The numbers that follow are not calculations or measurements: all are machine-learned estimates of what the specified method would give. Some random noise has been added.

The ML-predicted DFT-r2SCAN data give the segregation energy per dopant atom for a single W interstitial at the interface between Y5Ge3 and Si(111) (remark: an idealized interface) as -2.4 eV.
For the interface segregation energy (referenced to the dopant inside the semiconductor, negative if the best interface site attracts it) of interstitial S in the interfacial region of a-Zr0.7La0.3O1.85/Si(100) (remark: an idealized interface; a learned potential made the glass), ML-predicted DFT-r2SCAN yields -1.7 eV.
Method: ML-predicted DFT-r2SCAN; property: energy of segregation (dopant at the optimal interface site minus dopant in the semiconductor); structure: substitutional As at the interface of Be on Si(110) (remark: an idealized interface); value: -0.7 eV.
If ML-predicted DFT-r2SCAN is used for one Mn atom in an interstitial position at the junction of NiP and Si(110) (remark: an idealized interface), the resulting dopant segregation energy is -1.8 eV.
The interfacial segregation energy obtained with ML-predicted DFT-r2SCAN for the Sc/Si(100) heterointerface hosting interstitial Zn (remark: an idealized interface) is -3.02 eV.
The ML-predicted DFT-r2SCAN value of the segregation energy per atom (most stable interface position minus a position inside the semiconductor) for the a-Hf0.7Ga0.3O1.85/SiGe3(001) interface with an extra Sc atom between lattice sites (remark: an idealized interface; a learned potential made the glass) is about -3.9 eV.
This section concerns Al on the Si sublattice at the boundary between Si(100) and a film of ScGe (CrB type) (remark: an idealized interface), whose segregation energy in ML-predicted DFT-r2SCAN is -1.0 eV.
Property: interfacial segregation energy; system: the TiIr3 (relaxed from COD 1523588)/Si(100) heterointerface hosting an extra Pd atom between lattice sites (remark: an idealized interface); ML-predicted DFT-r2SCAN value: -1.3 eV.
For an extra Na atom between lattice sites at the interface of Si(100) with an overlayer of W (bcc) (remark: an idealized interface), the ML-predicted DFT-r2SCAN dopant segregation energy is about -1.2 eV.
As for Bi on a host lattice site at the interface between La and Si(111) (remark: an idealized interface), the segregation energy (final minus initial energy as the dopant leaves the semiconductor interior for the best interface site) with ML-predicted DFT-r2SCAN comes out at about -0.4 eV.
Note that the ML-predicted DFT-r2SCAN interfacial segregation energy (energy at the preferred interface site, taking the semiconductor interior as zero) for the Sn_Si substitutional defect at the interface between Mn5Ge3 (Mn5Si3 type) and SiGe(110) (remark: an idealized interface) is -0.3 eV.
For the Ni interstitial in the interfacial region of a-ZrO1.71N0.19/SiGe3(001) (remark: an idealized interface; a learned potential made the glass), the segregation energy (minimum dopant energy over interface sites minus its energy within the semiconductor) expected from ML-predicted DFT-r2SCAN is about -0.8 eV.
ML-predicted DFT-r2SCAN puts the segregation energy (dopant energy at the best interface site minus that inside the semiconductor) for the As-on-Ge substitution at the plane of contact between La and Ge(110) (remark: an idealized interface) at -1.8 eV.
